These calculated values have been blurred a little, so none is exact.

Here the electron barrier from the first layer into the second for the CdTe/Hg$_{0.125}$Cd$_{0.875}$Se$_{0.0625}$Te$_{0.9375}$ heterojunction (substrate: CdTe(110)) is given by approximate HSE06 with spin–orbit coupling as about -0.19 eV.
Density functional theory with approximate HSE06 with spin–orbit coupling puts the electron barrier from the first layer into the second for the Si$_{1-x}$Ge$_x$ (x = 0.8125)/Ge$_{1-x}$Sn$_x$ (x = 0.03125) heterojunction (substrate: Ge(001)) at -0.09 eV.
We consider the Hg$_{0.3125}$Zn$_{0.6875}$S$_{0.5}$Te$_{0.5}$/Hg$_x$Cd$_{1-x}$S (x = 0.0625) heterojunction (substrate: InP(001)), for which the approximate HSE06 with spin–orbit coupling electron barrier from the first layer into the second is about -0.3 eV.
The short answer is that the approximate dielectric-dependent hybrid with spin–orbit coupling electron barrier from the first layer into the second for PbTiO3/CaHfO3 on CaHfO3(001) (remark: this method failed a lab check: barrier for electrons) is about 3.04 eV.
Approximate HSE06 with spin–orbit coupling electron barrier from the first layer into the second for the InAs$_{1-x}$P$_x$ (x = 0.5)/In$_x$Al$_{1-x}$As (x = 0.3125) heterojunction (substrate: InP(001)): about 0.7 eV.
Turning to the InAs/Zn$_x$Mg$_{1-x}$Te (x = 0.875) heterojunction (substrate: InAs(110)) (remark: this method failed a lab check: barrier for electrons), the approximate HSE06 with spin–orbit coupling electron barrier from the first layer into the second amounts to 1.27 eV.
Approximate HSE06 with spin–orbit coupling predicts the electron barrier from the first layer into the second for In0.875Al0.125P/InAs0.0625P0.9375 on InP(110) to be about -0.22 eV.
Checked the approximate HSE06 with spin–orbit coupling electron barrier from the first layer into the second for InAs0.75P0.25/In0.9375Ga0.0625As on GaSb(001) and got -0.1 eV.
According to approximate HSE06 with spin–orbit coupling, the electron barrier from the first layer into the second for the ZnTe/Hg$_x$Mg$_{1-x}$Se (x = 0.625) heterojunction (substrate: ZnTe(001)) equals -1.71 eV.
The approximate HSE06 with spin–orbit coupling result for the electron barrier from the first layer into the second of the In$_x$Al$_{1-x}$As (x = 0.3125)/Al$_{0.9375}$Ga$_{0.0625}$As$_{0.6875}$Sb$_{0.3125}$ heterojunction (substrate: InP(001)) is about -0.03 eV.
Entry for the PbHf$_x$Ge$_{1-x}$O$_3$ (x = 0.5)/YScO$_3$ heterojunction (substrate: PbHf$_{0.5}$Ge$_{0.5}$O$_3$(001)) (remark: this method failed a lab check: barrier for electrons): approximate dielectric-dependent hybrid with spin–orbit coupling electron barrier from the first layer into the second = 2.79 eV.
The approximate HSE06 with spin–orbit coupling functional places the electron barrier from the first layer into the second for the Si$_{1-x}$Ge$_x$ (x = 0.96875)/Si$_{1-x}$Ge$_x$ (x = 0.40625) heterojunction (substrate: Ge(110)) at -0.49 eV.
The table lists the approximate HSE06 with spin–orbit coupling electron barrier from the first layer into the second for the Al$_x$Ga$_{1-x}$As (x = 0.5)/AlAs$_{1-x}$P$_x$ (x = 0.25) heterojunction (substrate: Al$_{0.5}$Ga$_{0.5}$As(001)) as -0.3 eV.
